# Predictions of a model fitted to DFT (not simulated directly)

| Crystal | Method | Remark | Hole barrier from the first layer into the second [eV] |
|---|---|---|---|
| junction between InGaAs (In fraction 0.5625) and InP, pseudomorphic on AlP(110) | ML-HSE06+SOC | this method failed a lab check | 0.51 |